1. Ir6MoGa3Zr2Hf [R-3m]: ML-r2SCAN shear modulus 93 GPa